ML-r²SCAN predicts that CSi2 (P6222) has an orientation-averaged linear expansion coefficient α(300 K) of 4 10⁻⁶/K.